Estimates from a network trained on simulations for possibly hypothetical materials.

Calculations on KLiSe in Cmcm, no. 63 (at a temperature of 300 K) with ML-r²SCAN+rVV10 yield a lattice thermal conductivity κ_l in the absence of isotopic disorder of 2.82 W/(m·K).